Surrogate-model predictions (not simulated directly):

With ML-r²SCAN, we obtain for Sc2Co3N5(31-2) (space group C2/m) a work function φ of 3.86 eV.

With ML-r2SCAN+rVV10, we obtain for the orthorhombic CdP2(100)/ferroelectric orthorhombic HfO2(100) interface (remark: this method failed a lab check) a separation work of 0.69 J/m^2.